A machine-learned model estimated all of the following values to approximate the stated functional; they are not calculations or measurements. Some random noise has been added.

The table lists the ML-predicted HSE06 pair dissociation energy (energy needed to split the neutral pair into isolated neutral defects) for the nearest-neighbour pair of Te at a site normally held by O and substitutional Sb on the Al site in α-Al2O3 as 0.8 eV.
The ML-predicted HSE06 value of the pair binding energy for θ-Al2O3 containing a vacancy left by a missing O atom and Cu occupying one Al site as nearest neighbours (remark: all defects neutral) is about 5.1 eV.
Within ML-predicted HSE06, the pairing energy (isolated neutral defects minus neutral pair, positive if bound) for substitutional As on the Te site and the Al_Zn substitutional defect on neighbouring sites in ZnTe comes to about 1.9 eV.
Using ML-predicted HSE06, we find that the pairing energy (isolated neutral defects minus neutral pair, positive if bound) for a single Co adatom and an added Cu atom on top of the layer in adjacent positions in the monolayer MoS2 lattice is 0.8 eV.
The ML-predicted HSE06 functional places the neutral-state binding energy for the Fe_Ga substitutional defect next to a single Zn interstitial in β-Ga2O3 at about 1.0 eV.
Result for Sb substituting for As with the Ta interstitial as its nearest neighbour in zinc-blende AlAs, ML-predicted HSE06 level, pairing energy (isolated neutral defects minus neutral pair, positive if bound): 0.56 eV.
The entry for a single Ta interstitial and Bi substituting for S side by side in bulk 2H-MoS2 (remark: all defects neutral) records the ML-predicted HSE06 pairwise binding energy as 1.1 eV.
The entry for the 1NN complex of one Be atom in place of a host La atom with Si substituting for O in La2O3 records the ML-predicted HSE06 pair binding energy (energy of the isolated neutral defects minus that of the neutral pair) as 2.9 eV.
Turning to Ti occupying one Si site paired with the Bi_N substitutional defect at nearest-neighbour distance in β-Si3N4, the ML-predicted HSE06 pair dissociation energy (energy needed to split the neutral pair into isolated neutral defects) amounts to 1.4 eV.
For reference, the ML-predicted HSE06 pairing energy (isolated neutral defects minus neutral pair, positive if bound) for interstitial Ag as a nearest neighbour of Sc at a site normally held by Ge in rutile GeO2 is about 3.6 eV.
For the association energy (energy released on pairing, with all species neutral) for the first-neighbour pair formed by the As_Y substitutional defect and a single Mo atom replacing Y in Y2O3 (Ia-3), the ML-predicted HSE06 value is 1.18 eV.
We consider H on the Se sublattice in the first coordination shell of an extra Sc atom between lattice sites in bulk 2H-WSe2, for which the ML-predicted HSE06 neutral-pair binding energy is 2.13 eV.
The entry for an added Na atom on top of the layer immediately neighbouring Sb occupying one Se site in monolayer MoSe2 records the ML-predicted HSE06 defect binding energy (pair and separate parts all uncharged, positive means bound) as about 1.7 eV.
The value we adopt for the ML-predicted HSE06 defect-defect binding energy of La2O3 (P-3m1) containing Ge substituting for La and Zn at a site normally held by La as nearest neighbours (remark: all defects neutral) is 3.36 eV.
